Predictions of a model fitted to DFT for known or invented materials (not simulated directly):

Q: What does ML-r2SCAN+rVV10 give for triclinic CaAgScS₃ (space group P1, #1) (absolute temperature 300 K)?
A: The lattice component of thermal conductivity (κ_l) is 1.10 W m⁻¹ K⁻¹.

Task: estimate the ML-r2SCAN meta-GGA result for MgAg2SiSb (space group I4mm).
Answer: ħω of the lowest plasmon 13.3 eV

Q: What does ML-r2SCAN+rVV10 give for trigonal Ba₂MgBi₆ (space group P3̄m1, #164)?
A: The mean sound velocity v_m is 1.23 km/s.

Q: What does ML-r2SCAN meta-GGA give for rhombohedral Hf₂Ni₃Zn₂ (space group R3̄m, #166)?
A: The second-order elastic constant C44 is 40.9 GPa.

Task: estimate the ML-r2SCANh result for triclinic MgBe₁₅Ge₁₆As₈P₂₄ (space group P1, #1).
Answer: density ρ 3.73 g/cm3

Q: What does ML-r2SCAN+rVV10 give for Al₀.₅₃Sc₀.₄₃Ta₀.₀₄Ox glass (remark: a learned potential made the glass)?
A: The mean bond distance is 1.964 angstrom.

Q: What does ML-r2SCAN meta-GGA give for trigonal Ce₂O₂S (space group P3̄m1, #164)?
A: The total magnetic moment per atom is 0.203 μB per atom.

Q: What does ML-r2SCAN meta-GGA give for triclinic CsBa₂TcF₁₀ (space group P1̄, #2)?
A: The total magnetic moment per atom is 0.120 μB per atom.

Task: estimate the ML-r2SCAN+U result for triclinic Fe₅Zn₂O₁₂ (space group P1, #1).
Answer: energy distance to the next-lowest conduction band with the same spin orientation 0.15 eV

Task: estimate the ML-r2SCAN with HSE06 band edges result for the GaN (0001̄)–Nb₃Ir interface (remark: this method failed a lab check).
Answer: p-type Schottky barrier 2.41 eV

Task: estimate the ML-DD-r2SCANH result for hexagonal SBN50 (space group P6₃/mcm, #193).
Answer: energy by which the lowest direct gap exceeds the band gap with the DD-r2SCANH functional 0.027 eV

Q: What does ML-r2SCAN+rVV10 give for monoclinic Hf₃TeSe₂S₃ (space group C2, #5)?
A: The tensile modulus is 54 GPa.

Q: What does ML-r2SCAN+rVV10 give for rhombohedral Sr₈PtN₄ (space group R3̄m, #166)?
A: The universal anisotropy is 1.50.

Task: estimate the ML-r2SCAN meta-GGA result for hexagonal Sc₄Sn₃ (space group P6/mmm, #191).
Answer: mean sound velocity v_m 3.31 km/s

Q: What does ML-HSE06 hybrid DFT give for rhombohedral K₂SnSi₃O₉ (space group R3, #146)?
A: The predicted E_g (direct) is 6.04 eV.

Task: estimate the ML-r2SCAN+rVV10 shifted to the HSE06 gap result for monoclinic Rb₂K₃LiCl₆ (space group C2/m, #12).
Answer: 589 nm absorption coefficient due to k-conserving transitions 0.0 per μm

Task: estimate the ML-r2SCAN meta-GGA result for orthorhombic BaW₆Ge₆ (space group Pmm2, #25).
Answer: imaginary part of the interband dielectric function at 2 eV 19.2

Q: What does ML-r2SCAN shifted to the HSE06 gap give for TaSbO4 (space group Cm)?
A: The n (E ∥ c, λ = 589 nm) is 2.19.

Q: What does ML-r2SCAN+rVV10 give for trigonal ReNi₃Te₂Se₂O₄ (space group P3m1, #156)?
A: The V/N is 16.1 Å^3/atom.

Q: What does ML-r2SCAN+U give for monoclinic Li₃V₄InMoF₂₄ (space group P2₁, #4) (absolute temperature 300 K)?
A: The 90% thermal conductivity accumulation frequency is 218 cm⁻¹.

Q: What does ML-r2SCAN+rVV10 give for orthorhombic MnCr₅Si₁₆Sb₁₀Te₄₈ (space group Pmmm, #47)?
A: The total DOS at the Fermi energy is 0.125 per eV per atom.

Task: estimate the ML-HSE06 hybrid DFT result for Ba2Pd(VO4)2 (space group C2/m).
Answer: Δn 0.157

Task: estimate the ML-r2SCAN meta-GGA result for tetragonal SrIr₂InSn (space group P4/nmm, #129).
Answer: spin polarisation P(E_F) 3 %

Q: What does ML-r2SCAN+rVV10 give for triclinic C₃₂H₂₄Cl₄N₈O₁₀Zn (space group P1̄, #2)?
A: The first-order pressure coefficient of the electronic gap is -46 meV/GPa.